Surrogate-model predictions

Formula, Case, Theory, Remark, +2/0 charge-state transition energy above the VBM [eV]
monoclinic HfO2, Cd on Hf's site next to a vacancy of O, estimated HSE06, shallow levels aren't counted, 0.7